Rough figures, taken from calculations and perturbed at random.

Within approximate HSE06 + SOC, the segregation energy E_seg from the bulk for a-Ti0.50Si0.50/Si interface model 14 with P_Si in plane 5 (site 4, 4 Si in the first shell) comes to about -0.04 eV.
Approximate DFT-HSE06 E_bind for neutral pair from neutral constituents (positive = bound) for the Sn_Ga–S_As complex in zinc-blende gallium arsenide: about 0.45 eV.
The approximate DFT-r2SCAN functional places the segregation energy relative to bulk silicon for B in place of Ge or Si at the interface of Si0.5Ge0.5 on Si(001) (0.84×10¹⁴ per cm²) (remark: the alloy is an ordered stand-in) at -0.16 eV.
System: vacancy-assisted diffusion of substitutional Si on Au sites in fcc gold; functional: approximate DFT-r2SCAN; binding energy of the solute-vacancy pair (positive when bound): about 0.3 eV.
